Source of all values: a machine-learned model estimating the named method's output, not calculations or measurements. Some random noise has been added.

For the Ni interstitial at the Cd/Si(110) interface (remark: an idealized interface), the interfacial segregation energy at the ML-predicted r2SCAN level of theory is about -0.68 eV.
With ML-predicted HSE06, the pair dissociation energy (energy needed to split the neutral pair into isolated neutral defects) for interstitial S with Bi at a site normally held by Cd as its nearest neighbour in zinc-blende CdTe is 1.5 eV.
With ML-predicted r2SCAN, the minimum segregation energy (interface minus semiconductor interior, at the most favourable site) for the Al_i defect in the interfacial region of Ti3Au (relaxed from COD 1510314)/Ge(110) (remark: an idealized interface) is about -2.8 eV.
As for an extra vanadium atom between lattice sites sitting between the CaGe film and the Si(110) surface (remark: an idealized interface), the dopant segregation energy (best interface site relative to the semiconductor interior, negative if the interface is preferred) with ML-predicted r2SCAN comes out at about -0.8 eV.
